Estimated by a model fitted to DFT

Mo₅Si₃(100)/Ta(110) stack | ML-estimated r²SCAN+rVV10 | work of separation: 5.09 J/m²
tetragonal PbTiO₃(100)/LaCuOS(102) stack | ML-estimated r²SCAN+rVV10 | work of separation: 1.48 J/m²
Ibam V6Si5(011) on R-3m NaInS2(10-14) | ML-estimated r²SCAN+rVV10 (remark: this method failed a lab check: work of separation) | work of separation: 1.27 J/m²
Pd(111) bonded to LiGaO₂(010) | ML-estimated r²SCAN+rVV10 (remark: this method failed a lab check: a work of adhesion's change between two substrates) | work of separation: 1.41 J/m²
Im-3m Li(110) on Fm-3m ZrN(100) | ML-estimated r²SCAN+rVV10 | work of separation: 1.51 J/m²
WTe₂(001)/Ba₄As₂O(001) stack | ML-estimated r²SCAN+rVV10 (remark: this method failed a lab check: work of separation) | work of separation: 0.56 J/m²
BiTi₈O₇(010)/CuAl₂(101) stack | ML-estimated r²SCAN+rVV10 | work of separation: 1.53 J/m²
Fd-3m NdPt2(100) on Pnma YScO3(100) | ML-estimated r²SCAN+rVV10 (remark: this method failed a lab check: work of separation) | work of separation: 1.83 J/m²
Hf(10-11)/PbSe(110) stack | ML-estimated r²SCAN+rVV10 (remark: this method failed a lab check: work of separation) | work of separation: 2.18 J/m²
BaCu₂O₂(001)/BaMoO₄(001) stack | ML-estimated r²SCAN+rVV10 | work of separation: 0.95 J/m²
CrB(010)/CoAl(110) stack | ML-estimated r²SCAN+rVV10 | work of separation: 4.64 J/m²
FeSi(110)/InGaSb₂(001) [zincblende (100)] stack | ML-estimated r²SCAN+rVV10 | work of separation: 1.68 J/m²
Pb(001) bonded to ZnO(11−20) | ML-estimated r²SCAN+rVV10 (remark: this method failed a lab check: a work of adhesion's change between two substrates) | work of separation: 0.65 J/m²
C2/c CaAl4O7(100) on P-3m1 Rb2PtC2(11-20) | ML-estimated r²SCAN+rVV10 | work of separation: 1.17 J/m²
P6/mmm LaCu2(10-11) on P4/mmm MnPt(110) | ML-estimated r²SCAN+rVV10 | work of separation: 2.91 J/m²
Hf(10-10)/Ni₃Sn₄(20-1) stack | ML-estimated r²SCAN+rVV10 | work of separation: 3.3 J/m²